{"compound": "gallium boron phosphorus oxide glass (B/(Ga+B+P) = 0.24, P/(Ga+B+P) = 0.14)", "method": "ML-r²SCAN", "remark": "a learned potential made the glass", "static dielectric constant": 8}
{"compound": "amorphous Al37Ca32B31 oxynitride with 52% N", "method": "ML-r²SCAN", "remark": "a learned potential made the glass", "static dielectric constant": 10}
{"compound": "amorphous Hf56Zr35As9 oxide", "method": "ML-r²SCAN", "remark": "a learned potential made the glass", "static dielectric constant": 20}
{"compound": "aluminum zirconium silicon oxide glass (Zr/(Al+Zr+Si) = 0.14, Si/(Al+Zr+Si) = 0.07)", "method": "ML-r²SCAN", "remark": "a learned potential made the glass", "static dielectric constant": 10}
{"compound": "amorphous In54Sb41Al5 oxide", "method": "ML-r²SCAN", "remark": "a learned potential made the glass", "static dielectric constant": 15}
{"compound": "hafnium indium aluminum oxide glass (In/(Hf+In+Al) = 0.33, Al/(Hf+In+Al) = 0.18)", "method": "ML-r²SCAN", "remark": "a learned potential made the glass", "static dielectric constant": 16}
{"compound": "amorphous In57Si25Sn10Zn8 oxide", "method": "ML-r²SCAN", "remark": "a learned potential made the glass", "static dielectric constant": 12}
{"compound": "silicon bismuth strontium oxide glass (Bi/(Si+Bi+Sr) = 0.19, Sr/(Si+Bi+Sr) = 0.06)", "method": "ML-r²SCAN", "remark": "a learned potential made the glass", "static dielectric constant": 6.8}
{"compound": "HfAlBON glass (32.7 at.% Hf, 6 at.% Al, 3.8 at.% B, 12.1 at.% O and 45.4 at.% N)", "method": "ML-r²SCAN", "remark": "a learned potential made the glass", "static dielectric constant": 23}
{"compound": "amorphous Te46Sb29W15Mg10 oxide", "method": "ML-r²SCAN", "remark": "a learned potential made the glass", "static dielectric constant": 18}
{"compound": "Ta–B–N glass (38 at.% Ta, 6 at.% B and 56 at.% N, 2.603 g/cm3)", "method": "ML-r²SCAN", "remark": "a learned potential made the glass", "static dielectric constant": 18}
{"compound": "germanium titanium tantalum oxide glass (Ti/(Ge+Ti+Ta) = 0.4, Ta/(Ge+Ti+Ta) = 0.19)", "method": "ML-r²SCAN", "remark": "a learned potential made the glass", "static dielectric constant": 13}
{"compound": "Ge–Si–Te–Se glass (32 at.% Ge, 25 at.% Si, 11 at.% Te and 32 at.% Se)", "method": "ML-r²SCAN", "remark": "a learned potential made the glass", "static dielectric constant": 15}
{"compound": "amorphous Mg49Ge45Ta6 oxide", "method": "ML-r²SCAN", "remark": "a learned potential made the glass", "static dielectric constant": 10}
{"compound": "yttrium lanthanum oxide glass (Y0.61La0.39O1.5)", "method": "ML-r²SCAN", "remark": "a learned potential made the glass", "static dielectric constant": 21}
{"compound": "tantalum silicon titanium barium oxide glass (Si/(Ta+Si+Ti+Ba) = 0.2, Ti/(Ta+Si+Ti+Ba) = 0.11, Ba/(Ta+Si+Ti+Ba) = 0.07)", "method": "ML-r²SCAN", "remark": "a learned potential made the glass", "static dielectric constant": 15}
{"compound": "amorphous Zn62Ga20In15Sn3 oxide", "method": "ML-r²SCAN", "remark": "a learned potential made the glass", "static dielectric constant": 13}
{"compound": "aluminum tin oxide glass (Sn/(Al+Sn) = 0.3)", "method": "ML-r²SCAN", "remark": "a learned potential made the glass", "static dielectric constant": 11}
{"compound": "amorphous Hf50Al33Zr17 oxide", "method": "ML-r²SCAN", "remark": "a learned potential made the glass", "static dielectric constant": 17}
{"compound": "hafnium scandium lanthanum oxide glass (Sc/(Hf+Sc+La) = 0.34, La/(Hf+Sc+La) = 0.16)", "method": "ML-r²SCAN", "remark": "a learned potential made the glass", "static dielectric constant": 21}
{"compound": "aluminum hafnium strontium niobium oxide glass (Hf/(Al+Hf+Sr+Nb) = 0.32, Sr/(Al+Hf+Sr+Nb) = 0.28, Nb/(Al+Hf+Sr+Nb) = 0.05)", "method": "ML-r²SCAN", "remark": "a learned potential made the glass", "static dielectric constant": 13}
{"compound": "SiBAlON glass (25.9 at.% Si, 9.2 at.% B, 6.7 at.% Al, 23.9 at.% O and 34.4 at.% N)", "method": "ML-r²SCAN", "remark": "a learned potential made the glass", "static dielectric constant": 6.7}
{"compound": "zinc hafnium oxide glass (Hf/(Zn+Hf) = 0.31)", "method": "ML-r²SCAN", "remark": "a learned potential made the glass", "static dielectric constant": 16}
{"compound": "amorphous Ag74Ta26 oxide", "method": "ML-r²SCAN", "remark": "a learned potential made the glass", "static dielectric constant": 19}